Estimates for ideal, clean interfaces

Compound & Functional & Remark & Work of separation [J m-2] \\
\hline
Ce(001) bonded to MoSi-ended Mo$_3$Si(001) (A15 type) & surrogate r2SCAN+rVV10 & this method has passed no lab check, and failed one on pairs that react & 3.12 \\
SrCO$_3$(100) (Pnma) deposited on MgTiO$_3$(0001) (R$\bar{3}$) & surrogate r2SCAN+rVV10 & - & 1.15 \\
LaCuO$_3$(11$\bar{2}$0) (R$\bar{3}$c) deposited on NbGa$_3$(112) (I4/mmm) & surrogate r2SCAN+rVV10 & - & 2.73 \\
P63/mmc Hf(10-11) on Fm-3m Co2FeSi(110) & surrogate r2SCAN+rVV10 & - & 4.26 \\